Crystal; Method; Remark; Electron barrier [eV]
CaAu₅ in contact with AlAs(110); ML-r2SCAN with HSE06 band edges; this method failed a lab check; 0.97
Ni₃Si in contact with ZnO(0001); ML-r2SCAN with HSE06 band edges; this method failed a lab check; 0.07
YIr in contact with Si(001); ML-r2SCAN with HSE06 band edges; this method failed a lab check; 0.22
YZn in contact with InP(110); ML-r2SCAN with HSE06 band edges; this method failed a lab check; 0.15
YGa₂ in contact with BAs(001); ML-r2SCAN with HSE06 band edges; this method failed a lab check; 1.10
NbS on 6H-SiC(000-1); ML-r2SCAN with HSE06 band edges; this method failed a lab check; 1.22
AuSb₂ in contact with GaN(10-10); ML-r2SCAN with HSE06 band edges; this method failed a lab check; 1.03
ZrMo2 on GaP(001); ML-r2SCAN with HSE06 band edges; this method failed a lab check; 1.01
ScNi₂ in contact with AlGaSb₂(001); ML-r2SCAN with HSE06 band edges; this method failed a lab check; 0.32
Ti₃Au in contact with ZnO(0001); ML-r2SCAN with HSE06 band edges; this method failed a lab check; -0.67
Ru₂B₃ in contact with CdZnTe₂(110); ML-r2SCAN with HSE06 band edges; this method failed a lab check; 0.42
WP₂ in contact with O-terminated diamond(111); ML-r2SCAN with HSE06 band edges; this method failed a lab check; 3.16
PdBi₂ in contact with Si(001), with interfacial In; ML-r2SCAN with HSE06 band edges; this method failed a lab check; 0.63
Ca₂In in contact with O-terminated diamond(001); ML-r2SCAN with HSE06 band edges; this method failed a lab check; 4.30
NbC in contact with Si(110), with interfacial W; ML-r2SCAN with HSE06 band edges; this method failed a lab check; 0.38
Sn in contact with β-Ga₂O₃(-201); ML-r2SCAN with HSE06 band edges; this method failed a lab check; 0.55